Estimated by a model fitted to DFT

Formula & Symmetry & Case & Functional & Migration barrier [eV] \\
\hline
SiC & P63mc & I migration by the vacancy mechanism, 4H, on C's site, paired with a vacancy of C, charge -1 & ML-estimated DFT (r2SCAN) & 4.28 \\